{"compound": "hexagonal Ru (0001)/monoclinic TaON (100) interface", "method": "ML-r2SCAN+rVV10", "remark": "this method failed a lab check", "W_sep [J m⁻²]": 2.21}